crystal; method; remark; work of separation (WoS) [J/m^2]
BaAg5(0001) [P6/mmm] with a BiOF(001) [P4/nmm] overlayer; ML-r2SCAN+rVV10; this method failed a lab check; 0.76
BP(110) [F-43m] with a NiS(10-11) [R3m] overlayer; ML-r2SCAN+rVV10; this method failed a lab check; 1.52
Cu3AsS4(110) [Pmn2_1] with a HfZrO4(001) [P2_1] [ferroelectric hafnia (100)] overlayer; ML-r2SCAN+rVV10; this method failed a lab check; 0.55
BaZrO3(110) [Pm-3m] with a SnSe(010) [Cmcm] overlayer; ML-r2SCAN+rVV10; this method failed a lab check; 0.60